Estimated by a model fitted to DFT

- orthorhombic Nb2C(201)/tetragonal PtS(110) stack: surrogate r2SCAN+rVV10 (remark: this method failed a lab check: work of separation) work of separation 3.48 J/m²
- Pt(111)/TiC(001) interface: surrogate r2SCAN+rVV10 (remark: this method has passed no lab check, and failed one on pairs that react) work of separation 3.23 J/m²